Compound; Theory; Remark; ρ [g/cm^3]
non-crystalline Zr93Ti7; ML-r2SCAN meta-GGA; a learned potential made the glass; 6.43
glassy 40.8Al2O3-35.2SiO2-23.9TiO2 (mol%); ML-r2SCAN+rVV10; a learned potential made the glass; 3.04
glassy P35Ge8S41Se16; ML-r2SCAN+rVV10; a learned potential made the glass; 2.82
glassy Nb39Si10Te30Se21; ML-r2SCAN+rVV10; a learned potential made the glass; 5.82
glassy 78La2O3-22Al2O3 (mol%); ML-r2SCAN+rVV10; a learned potential made the glass; 5.75
glassy Sb74As7Se19; ML-r2SCAN+rVV10; a learned potential made the glass; 5.92
non-crystalline Fe70Ta24Nb3P3; ML-r2SCAN meta-GGA; a learned potential made the glass; 10.69
glassy Ge48Si28Te12Se12; ML-r2SCAN+rVV10; a learned potential made the glass; 4.55
amorphous Zn77Ni23 oxide; ML-r2SCAN+rVV10; a learned potential made the glass; 5.52
glassy 40.8La2O3-45.1HfO2-8.5ZrO2-5.6SiO2 (mol%); ML-r2SCAN+rVV10; a learned potential made the glass; 7.02
glassy 57TeO2-31.3SiO2-7.8P2O5-3.9Al2O3 (mol%); ML-r2SCAN+rVV10; a learned potential made the glass; 4.21
amorphous Sb88Zr12 oxide; ML-r2SCAN+rVV10; a learned potential made the glass; 5.60
glassy Ca65N29Si6; ML-r2SCAN meta-GGA; a learned potential made the glass; 2.29
glassy Ge34As32Sb20Te14; ML-r2SCAN+rVV10; a learned potential made the glass; 5.46
non-crystalline Co62B15Hf15Ni8; ML-r2SCAN meta-GGA; a learned potential made the glass; 10.13
glassy Sb19Ge15Se39S27; ML-r2SCAN+rVV10; a learned potential made the glass; 4.14